Estimates for ideal, clean interfaces

{"compound": "film of chromium aluminum carbide (0001) on Nb3Te(111)", "method": "surrogate r2SCAN+rVV10", "interfacial work of separation [J/m^2]": 4.05}
{"compound": "film of SnF3(111) on cesium hexafluorogermanate (111)", "method": "surrogate r2SCAN+rVV10", "interfacial work of separation [J/m^2]": 0.25}
{"compound": "film of LuMg(100) on boron(10-11)", "method": "surrogate r2SCAN+rVV10", "remark": "this method failed a lab check: work of separation", "interfacial work of separation [J/m^2]": 4.22}
{"compound": "film of Zr3O(0001) on nickel antimonide (10-10)", "method": "surrogate r2SCAN+rVV10", "interfacial work of separation [J/m^2]": 2.96}
{"compound": "film of InGaSb2(112) [zincblende (110)] on Ba3P4(100)", "method": "surrogate r2SCAN+rVV10", "interfacial work of separation [J/m^2]": 0.82}
{"compound": "film of SrTl(110) on zinc tungstate (110)", "method": "surrogate r2SCAN+rVV10", "remark": "this method failed a lab check: work of separation", "interfacial work of separation [J/m^2]": 1.79}
{"compound": "film of nickel(111) on Nb5Se4(110)", "method": "surrogate r2SCAN+rVV10", "interfacial work of separation [J/m^2]": 2.43}
{"compound": "P63/mmc SrAgP(10-12) on P63/mmc LaSeF(10-12)", "method": "surrogate r2SCAN+rVV10", "interfacial work of separation [J/m^2]": 1.58}
{"compound": "film of zinc(0001) on zirconium monotelluride (10-11)", "method": "surrogate r2SCAN+rVV10", "interfacial work of separation [J/m^2]": 1.81}
{"compound": "film of Mn2Au(001) on RuIn3(001)", "method": "surrogate r2SCAN+rVV10", "remark": "this method failed a lab check: work of separation", "interfacial work of separation [J/m^2]": 2.47}
{"compound": "film of chrome carbide (001) on yttrium diboride (11-20)", "method": "surrogate r2SCAN+rVV10", "interfacial work of separation [J/m^2]": 3.61}
{"compound": "film of scandium monoselenide (100) on TiRu(110)", "method": "surrogate r2SCAN+rVV10", "interfacial work of separation [J/m^2]": 2.08}
{"compound": "film of PtCoO2(11-20) on strontium chloride (111)", "method": "surrogate r2SCAN+rVV10", "remark": "this method failed a lab check: work of separation", "interfacial work of separation [J/m^2]": 0.6}
{"compound": "film of YZn(111) on Ta5N6(0001)", "method": "surrogate r2SCAN+rVV10", "interfacial work of separation [J/m^2]": 3.45}
{"compound": "film of trivanadium silicide (100) on cesium zirconium chloride (100)", "method": "surrogate r2SCAN+rVV10", "remark": "this method failed a lab check: work of separation", "interfacial work of separation [J/m^2]": 0.43}
{"compound": "film of chromium sulfide bromide (001) on MgBe2N2(10-11)", "method": "surrogate r2SCAN+rVV10", "interfacial work of separation [J/m^2]": 0.35}